Ga5Y3O12 [I212121] by ML-r2SCAN meta-GGA => energy offset of the second conduction band from the first 1.5 eV
BaMg2As2 [P-3m1] by ML-r²SCAN+rVV10 and r²SCAN => m_pol (holes) 0.7 m₀
W2MoFe [P42/mmc] by ML-r2SCAN meta-GGA => reflectance at a wavelength of 650 nm 62 %
NaMn2AlTe4 [I-42m], neutral Al vacancy, in the aluminum-rich limit by ML-r²SCAN+rVV10 => unrelaxed E_form 4.2 eV
Ta3SB2 [P63/mmc] by ML-r2SCAN meta-GGA => universal anisotropy index (5G_V/GR + KV/KR − 6) 0.16
Ba2CaO3 [Immm] by ML-r²SCAN+rVV10 => longitudinal sound velocity vL 5.1 km/s
Y2Ni4CuGa3 [P-4m2] by ML-r2SCAN meta-GGA => Fermi velocity vF (rms) 4.4 ×10⁵ m/s
Co(0001) on MoSi2(101) (molybdenum disilicide structure) by ML-r²SCAN+rVV10 => interface distance d_int 1.8 Å
La3Al2Sn3 [Cmcm] by ML-r2SCAN meta-GGA => average elastic wave velocity vm 2.6 km/s
ordered Zr7Al0.5In0.5 [P4/mmm] by ML-r2SCAN meta-GGA => energy of the lowest plasmon mode 16 eV
Y4TaSbO [P1] by ML-r²SCAN+rVV10 => imaginary part of the dielectric function at 633 nm 14
MgZn5NiPd [Immm] by ML-r2SCAN meta-GGA => bulk modulus 101 GPa